Surrogate-model predictions for known or invented materials.

- Pu2Rh2Ti (P4/mbm): ML-DFT (r2SCAN) bulk modulus 108 GPa
- In0.5Ga0.5As/In0.4375Al0.4375Ga0.125As0.8125Sb0.1875 interface on a (110) GaSb substrate: ML-HSE06+SOC (remark: this method failed a lab check) electron barrier from the first layer into the second 0.52 eV
- melt-quenched amorphous As43Sb14Te39S4: an ML model of a learned potential density 5.37 g/cm³
- NiVTcO7 (P-3), (10-10) surface, from the bulk band edges: ML-hybrid DFT (HSE06) ionization potential 9.47 eV
- Sc12Be8Ge5Pt9Rh6 (#10), neutral vacant Sc site, Sc-rich: ML-DFT (r2SCAN) defect formation energy 2.78 eV
- MgTaAg6 (P4/mmm): ML-DFT (r2SCAN) energy of formation 0.12 eV per atom
- In3GaN (#221): ML-r2SCAN+rVV10 energy of formation 0.12 eV per atom
- NH4LaCl4 (I41/a): ML-DFT (r2SCAN) bulk modulus 23.3 GPa
- amorphous Bi33Hf28Ta25Ti14 oxide: ML-DFT (r2SCAN) (remark: a learned potential made the glass) static dielectric constant 23.3
- BrNbO4 (#109), (100)-oriented surface: ML-RPBE adsorption energy of H by RPBE -0.47 eV
- rock-salt NdS(100) on a monoclinic NbAs2(10-1) substrate: ML-r2SCAN+rVV10 (remark: this method failed a lab check) work of separation 1.49 J/m²
- Ba3La2O6 (#1): ML-DFT (r2SCAN) predicted band gap 3.13 eV
- solid solution of mercury in copper at a temperature of 750 K: ML-DFT (r2SCAN) free energy of segregation to grain boundaries -0.52 eV
- Yb3GaC (#221): ML-DFT (r2SCAN) bulk modulus 61 GPa
- RuSSe (#14), Br substitutional on Se: ML-hybrid DFT (HSE06) (remark: further charges may be stable) transition level above valence band (0/-1) 1.35 eV
- LaCu3Se3 (#162): ML-hybrid DFT (HSE06) predicted band gap 1.83 eV
- LaCaMoGe2 (P4/nmm): ML-DFT (r2SCAN) energy of formation -0.58 eV per atom
- Sr5Hf4Mg4N9 (P-1): ML-r2SCAN+rVV10 predicted band gap 0.00 eV
- Ba2MoTa2WO12 (P1): ML-r2SCAN+rVV10 energy of formation -2.92 eV per atom
- C4H8Cd3N6O10Sn2 (P21/c): ML-r2SCAN+rVV10 mean electron mass 0.59 electron masses
- Mg4Zr6BeSiO19 (P-1): ML-DFT (r2SCAN) mean electron mass 3.2 electron masses
- Na2PdSe2S2 (#44): ML-r2SCAN+rVV10, quasi-harmonic to first order mean linear thermal expansion at 300 K by r2SCAN 22.5 10⁻⁶/K
- melt-quenched amorphous 37TiO2–33SiO2–30ZrO2 (mol%): ML-r2SCAN+rVV10 (remark: a learned potential made the glass) Young's modulus 98 GPa
- SrGeO3/LaAl0.75Lu0.25O3 interface on a (001) PbHf0.75Ti0.25O3 substrate: an ML model of a dielectric-dependent hybrid+SOC (remark: this method failed a lab check) hole barrier from the first layer into the second -0.05 eV
- melt-quenched amorphous Si0.82Al0.18O0.935N0.65: ML-r2SCAN with HSE06's shift (remark: a learned potential made the glass; this method failed a lab check) predicted Tauc gap 5.38 eV
- SnNb2O6 (#15), Ca substitutional on O: ML-r2SCAN with HSE06 band edges (remark: further charges may be stable) transition level above valence band (0/-1) 1.75 eV
- Mo(110) on SiC(110) (zinc blende structure): ML-r2SCAN+rVV10 (remark: this method failed a lab check) work of separation 4.13 J/m²
- K3Na3Ta2Se4S4 (#62): ML-r2SCAN+rVV10 bulk modulus 20.3 GPa
- film of double perovskite Ca3WO6(10-1) on chalcopyrite MgGeP2(110): ML-r2SCAN+rVV10 with HSE06 band edges valence offset (film less substrate) -2.92 eV
- Gd2(GeN2)NI (Cmmm): ML-DFT (r2SCAN) mean electron mass 0.62 electron masses
- fcc Al(100)/tetragonal CuAlS2(101) Schottky contact: ML-r2SCAN+rVV10 with HSE06 band edges (remark: this method failed a lab check) electron barrier 1.55 eV
- melt-quenched amorphous As56Sn21Se23: ML-r2SCAN+rVV10 (remark: a learned potential made the glass) density 5.26 g/cm³